Approximate values from a learned model for materials that may not exist

Calculations on tetragonal WGe$_{3}$Ni$_{4}$ in #139 with ML-r2SCAN meta-GGA yield an imaginary part of the dielectric constant due to interband transitions at 0.75 eV of 40.2.

Calculations on La9Hf2Ga4Ge3Pd in P4mm with ML-r2SCAN meta-GGA yield an imaginary part of the dielectric constant due to interband transitions at 0.75 eV of 39.8.

With ML-r2SCAN meta-GGA, we obtain for orthorhombic La$_{2}$Ru$_{5}$Si$_{4}$ in #69 an imaginary part of the dielectric constant due to interband transitions at 0.75 eV of 37.2.

With ML-r2SCAN meta-GGA, we obtain for Pd12Au3Al in P4/mmm an imaginary part of the dielectric constant due to interband transitions at 0.75 eV of 51.